nickel monosilicide contact on AlGaSb2 (001); ML-r2SCAN meta-GGA; interfacial energy σ: 1.07 J m-2